Rough figures, taken from calculations and perturbed at random

approximate HSE06 predicts that Se in place of one Si atom beside N in place of one Si atom in diamond cubic Si [Fd-3m] has a fixed-charge binding energy for N_Si(0) + Se_Si(0) → N_Si–Se_Si(0) of 2.25 eV.
approximate r2SCAN gives diffusing Ge interstitials in the +2 charge state in SiC (4H) a long-range migration barrier (within the (0 0 1) plane) of 2.05 eV.
approximate HSE06 gives the C_O-Ta_Hf pair in HfO2 [Pca21] (remark: the host may rearrange around C_O–Ta_Hf(+5); the host may rearrange around C_O(+4)) a binding energy of the complex formed via C_O(+4) + Ta_Hf(+1) → C_O–Ta_Hf(+5) of 0.05 eV.
approximate HSE06 gives Mg on Ga's site next to Zn on Ga's site in wurtzite GaN [P63mc] a ε(0/-1) − E_V of 0.25 eV.
approximate HSE06 predicts that a N interstitial in wurtzite AlN [P63mc] has an energy of the +2/+1 transition above the valence band top of 0.69 eV.
approximate r2SCAN predicts that B interstitial, q = +3 in ZrO2 (tetragonal) (remark: With this defect the whole of the smaller supercell can distort from the tetragonal structure, and fall in r2SCAN by 0.2 eV) has a rate-limiting migration barrier (within the (0 0 1) plane) of 1.14 eV.
approximate HSE06 predicts that Si at a Hf site next to a Ta atom occupying a Hf site in HfZrO4 [Pc] (an ordered alloy) has a binding energy with pair and constituents neutral of 0.1 eV.
approximate HSE06 gives an extra Na atom between lattice sites adjacent to Al on the Si sublattice in alpha-quartz SiO2 a binding energy (positive if they attract) (Al_Si(0) + Na_i(+1) → Al_Si–Na_i(+1)) of 0.49 eV.